Estimates, from a fitted model

For each compound: ML-estimated lattice thermal conductivity [W/(m K)]; ML-estimated bulk modulus [GPa]; ML-estimated Debye temperature Θ_D [K]; ML-estimated volume per atom [Å^3]
cubic La0.7565Ba0.1335Fe4Sb12.02 (Im-3) is 1.46 90 307 22.6
BaCa2Sb2 is 2.33 30.4 210 38.0
GeSmTe3 is 1.07 34.7 178 31.5
GeHfSn2 (Fm-3m) is 3.84 90 228 21.5
Ba5Ga2Sb6 is 0.78 33.7 191 36.1
HfAg2Sn9As8 is 1.20 60 226 24.1
trigonal S3HoBi2 (P-3m1) is 1.14 53 179 25.7
CeYS3 is 2.18 81 302 23.3